| Formula | Functional | Electron barrier [eV] |
|---|---|---|
| Cu(111) on a spinel-structured MgGa2O4(001) substrate | ML-r2SCAN+rVV10 with HSE06 band edges | 1.66 |
| Fe(110) on an orthorhombic perovskite-structured CaSnO3(001) substrate | ML-r2SCAN+rVV10 with HSE06 band edges | 0.33 |
| Pt3Sn(111) on a bixbyite-structured Sc2O3(110) substrate | ML-r2SCAN+rVV10 with HSE06 band edges | 2.86 |
| RuAl(110) on a bismite-structured Bi2O3(−101) substrate | ML-r2SCAN+rVV10 with HSE06 band edges | 1.41 |
| Ni(111) on Si2N2O(110) (sinoite structure) | ML-r2SCAN+rVV10 with HSE06 band edges | 4.26 |
| Mg(0001) on a K-terminated cubic perovskite-structured KMgF3(001) substrate | ML-r2SCAN+rVV10 with HSE06 band edges | 3.70 |
| Cr(110) on a rock salt-structured SrO(001) substrate | ML-r2SCAN+rVV10 with HSE06 band edges | 1.60 |
| Bi(0001) on Ta3N5(011) (pseudobrookite structure) | ML-r2SCAN+rVV10 with HSE06 band edges | 0.05 |
| CuAu(101) on a rock salt-structured NaF(110) substrate | ML-r2SCAN+rVV10 with HSE06 band edges | 3.90 |
| Pb(111) on a Sr-terminated orthorhombic perovskite-structured SrHfO3(101) substrate | ML-r2SCAN+rVV10 with HSE06 band edges | 2.82 |
| Sn(100) on a rock salt-structured ScN(001) substrate | ML-r2SCAN+rVV10 with HSE06 band edges | -0.35 |
| TiN(001) on LaScO3(001) (orthorhombic perovskite structure) | ML-r2SCAN+rVV10 with HSE06 band edges | 1.67 |
| Al3Sc(111) on a spinel-structured MgGa2O4(001) substrate | ML-r2SCAN+rVV10 with HSE06 band edges | 0.85 |
| Rh(001) on ZrO2(100) (polar orthorhombic hafnia structure) | ML-r2SCAN+rVV10 with HSE06 band edges | 1.98 |
| TiN(001) on an olivine-structured BeAl2O4(101) substrate | ML-r2SCAN+rVV10 with HSE06 band edges | 3.65 |
| Ni(111) on a Si-terminated X1 oxyorthosilicate-structured La2SiO5(010) substrate | ML-r2SCAN+rVV10 with HSE06 band edges | 2.36 |
| Re(0001) on a HfO2(001) (tetragonal zirconia type) substrate | ML-r2SCAN+rVV10 with HSE06 band edges | 2.01 |
| Pd(111) on an orthorhombic perovskite-structured LaInO3(010) substrate | ML-r2SCAN+rVV10 with HSE06 band edges | 2.51 |
| Cu3Au(111) on a X1 oxyorthosilicate-structured La2SiO5(100) substrate | ML-r2SCAN+rVV10 with HSE06 band edges | 3.01 |
| Al(001) on a monoclinic tungsten trioxide-structured WO3(010) substrate | ML-r2SCAN+rVV10 with HSE06 band edges | -0.13 |
| CoAl(110) on an orthorhombic perovskite-structured LaScO3(010) substrate | ML-r2SCAN+rVV10 with HSE06 band edges | 2.92 |
| Na(110) on a TiO2(101) (anatase type) substrate | ML-r2SCAN+rVV10 with HSE06 band edges | -0.08 |
| TiAl(101) on a zircon-structured YVO4(100) substrate | ML-r2SCAN+rVV10 with HSE06 band edges | 0.28 |